The tabulated ML-estimated bulk modulus of CdN is 180 GPa.
The ML-estimated bulk modulus of Os4GaEr equals 273 GPa.
The reference value for the ML-estimated bulk modulus of Nb5O7F11 is 63 GPa.
ZrP2Se6 (R3, rhombohedral) is known to have a room-temperature ML-estimated bulk modulus of 15.8 GPa.
Al3Ba is associated with an ML-estimated bulk modulus of 57 GPa.
- Co3Sr6Ge6O5: ML-estimated bulk modulus ~ 75 gigapascals
The ML-estimated bulk modulus of IrHgNdO4 is of order 131 GPa.
props['Ca0.231Mn0.099V2O5']['ML-estimated incompressibility'] = '85 gigapascals'